A machine-learned model estimated all of the following values to approximate the stated functional; they are not calculations or measurements. Some random noise has been added.

With the ML-estimated r²SCAN functional, the dopant segregation energy for sulfur on the Si sublattice at an interface site in the TiPdGe/Si (100) stack (remark: an idealized interface) works out to about -2.18 eV.
The short answer is that the ML-estimated r²SCAN interfacial segregation energy for the Ga_Si substitutional defect located at the Si (100)/TiRu boundary (remark: an idealized interface) is about -1.6 eV.
The dopant segregation energy (positive if the dopant prefers the semiconductor interior to every interface site) for one silicon atom in place of a host Ge atom located at the Ge (100)/V5Si3 boundary (remark: an idealized interface), according to ML-estimated r²SCAN, is 0.0 eV.
What does ML-estimated r²SCAN give for the interface segregation energy of boron at a site normally held by Si at the interface that SiGe (100) forms with Sr5Si3 (remark: an idealized interface)? -0.3 eV.
ML-estimated r²SCAN interface segregation energy (referenced to the dopant inside the semiconductor, negative if the best interface site attracts it) for a single hafnium interstitial at the Si (100) face beneath a layer of Cd (remark: an idealized interface): -2.2 eV.
As for substitutional antimony at the Lu/SiGe (100) interface (remark: an idealized interface), the interfacial dopant segregation energy with ML-estimated r²SCAN comes out at -1.4 eV.
For the interfacial segregation energy of the V3Pt/Si (111) interface with one antimony atom in place of a host Si atom (remark: an idealized interface), ML-estimated r²SCAN yields -0.4 eV.
The ML-estimated r²SCAN data give the segregation energy (negative when the best interface site is more stable than a site inside the semiconductor) for one palladium atom in an interstitial position sitting between the Ni2B (relaxed from COD 1511265) film and the Si (111) surface (remark: an idealized interface) as -1.9 eV.
The table lists the ML-estimated r²SCAN interfacial segregation energy for an interstitial titanium atom at the boundary between Si (100) and a film of CaAl2 (remark: an idealized interface) as -1.0 eV.
[ML-estimated r²SCAN] The segregation energy (final minus initial energy as the dopant leaves the semiconductor interior for the best interface site) for magnesium on the Si sublattice at the interface of Bi (arsenic type) on Si (111) (remark: an idealized interface) is -1.80 eV.
